Estimates, from a fitted model

For each compound: ML-estimated ε_0; ML-estimated room-temperature thermal conductivity [W/(m K)]; ML-estimated melting temperature [K]; ML-estimated atomic volume [Å³ per atom]
Pr0.88Al0.12CuO2: 12.2, 2.22, 1810, 15.78
Y4NbBrO8: 17.8, 1.42, 2201, 14.36
Lu$_2$Ti$_4$O$_{11}$: 24.5, 2.56, 2028, 11.40